Estimates for ideal, clean interfaces

[estimated r2SCAN+rVV10] P63/mmc Ti(0001) on Fm-3m Ni(110): work of separation per unit area = 5.82 J m⁻²
[estimated r2SCAN+rVV10] film of KZnF3(110) (Pm-3m) on PbI2(0001) (P6_3mc) [4H polytype]: work of separation per unit area = 0.22 J m⁻²
[estimated r2SCAN+rVV10] Im-3m Ta(110) on P6/mmm NbAu2(10-10): work of separation per unit area = 5.06 J m⁻²
[estimated r2SCAN+rVV10] film of MgPd(111) (Pm-3m) on Cu3Sn(021) (Pmmn): work of separation per unit area = 2.58 J m⁻²
[estimated r2SCAN+rVV10] film of Rb2O(110) (Fm-3m) on SnSe2(0001) (P-3m1): work of separation per unit area = 0.59 J m⁻²
[estimated r2SCAN+rVV10] film of TbHg(100) (Pm-3m) on CaSe(100) (Fm-3m) (remark: this method failed a lab check: work of separation): work of separation per unit area = 0.91 J m⁻²
[estimated r2SCAN+rVV10] Pm-3m MgAg(100) on Fm-3m CoSi2(110): work of separation per unit area = 2.25 J m⁻²
[estimated r2SCAN+rVV10] film of W(110) (Pm-3n) on TaN(10-11) (P-62m): work of separation per unit area = 4.44 J m⁻²